Approximate values: calculated results with some random noise added.

Within the approximate DFT-HSE06 approximation, the pairing energy (neutral pair from neutral constituents, positive means attraction) for the N-H pair (N_{P}–Hᵢ) in gallium monophosphide (GaP) takes the value about 2.04 eV.
At the approximate DFT-HSE06 level, the pairing energy (neutral pair from neutral constituents, positive means attraction) for the Mg-Mg pair (Mg_{Ti}–Mg_{Ti}) in rutile titanium(IV) oxide (remark: sensitive to the host's soft mode; the host may rearrange around Mg_Ti–Mg_Ti(0)) is 0.75 eV.
In the approximate DFT-HSE06 description of the Ag-Si pair (Ag_{Zn}–Si_{Zn}) in zinc monoxide (ZnO), the pairing energy (neutral pair from neutral constituents, positive means attraction) is 2.61 eV.
If you need the pairing energy (neutral pair from neutral constituents, positive means attraction) for the Cl-O pair (Cl_{Se}–O_{Se}) in 2H-tungsten(IV) selenide, approximate DFT-HSE06 gives about -0.04 eV.
In the case of the H-O pair (Hᵢ–Oᵢ) in cubic yttrium sesquioxide, the pairing energy (neutral pair from neutral constituents, positive means attraction) from approximate DFT-HSE06 is 3.1 eV.
Note that the approximate DFT-HSE06 pairing energy (neutral pair from neutral constituents, positive means attraction) for the Fe-In pair (Fe_{Ga}–In_{Ga}) in gallium mononitride (GaN) is 0.19 eV.
If approximate DFT-HSE06 is used for the F-F pair (F_{O}–F_{O}) in sapphire (aluminum(III) oxide), the resulting pairing energy (neutral pair from neutral constituents, positive means attraction) is 2.53 eV.
For the vacancy-H pair (V_{N}–Hᵢ) in aluminium nitride (AlN), the pairing energy (neutral pair from neutral constituents, positive means attraction) at the approximate DFT-HSE06 level of theory is 3.4 eV.
Based on approximate DFT-HSE06, the pairing energy (neutral pair from neutral constituents, positive means attraction) for Sb on Si's site next to Se on Si's site in diamond cubic Si (Fd-3m) is estimated at 0.68 eV.
If approximate DFT-HSE06 is used for the C-Sn pair (C_{O}–Sn_{In}) in bixbyite diindium trioxide (Ia3̄, cubic), the resulting pairing energy (neutral pair from neutral constituents, positive means attraction) is 0.34 eV.
Estimated pairing energy (neutral pair from neutral constituents, positive means attraction) for the Cu-Se pair (Cu_{Ga}–Se_{As}) in gallium monoarsenide (GaAs) (approximate DFT-HSE06): about 1.9 eV.
Within the approximate DFT-HSE06 approximation, the pairing energy (neutral pair from neutral constituents, positive means attraction) for F on O's site next to a vacancy of O in rutile TiO2 (P42/mnm) (remark: sensitive to the host's soft mode) takes the value about -0.2 eV.
For a system consisting of the Mg-Zr pair (Mg_{Si}–Zr_{Si}) in alpha-quartz silicon(IV) oxide (P3₂21, trigonal) (remark: Mg_Si–Zr_Si(0) has rearranged away from the named sites; the host may rearrange around Mg_Si–Zr_Si(0); the host may rearrange around Mg_Si(0)), the approximate DFT-HSE06 pairing energy (neutral pair from neutral constituents, positive means attraction) is 2.14 eV.
